amorphous NiTaB (atomic ratio Ni:Ta:B = 51:14:35) was studied in ML-DFT-r2SCAN (remark: a learned potential made the glass; the modulus is about 15% above a fully relaxed glass's), where its E-modulus equals 191 GPa.